Estimates, from a fitted model

Columns: ML-estimated volume per atom V₀ [Å³]; ML-estimated total thermal conductivity [W/mK]; ML-estimated hardness [GPa]; ML-estimated shear modulus G [gigapascals]
PrLi₃, 25.0 17 0.53 7.6
CsH₀.₅S₀.₅IF₇, 17.81 0.47 1.0 5.5
Li₆Be₈O₁₁, 8.13 10 6.2 79
Sb0.09Mo0.91O2, 11.36 6.8 11 76
Rb₃InAs₂O₈, 16.53 1.7 2.5 24.2
Sr₂FeH₆, 11.38 3.0 3.7 36.8
Ba₄NaCo₁₀ClO₁₈F₂ (#14), 13.75 2.0 4.9 34.8
Cs₂CdBr₂Cl₂, 35.4 0.57 0.51 7.2